Within ML-r2SCAN+rVV10 with HSE06 band edges, a film of Nb (100) on GeSe (100) (remark: this method failed a lab check) is found to have a Φ<sub>Bn</sub> of 0.40 eV.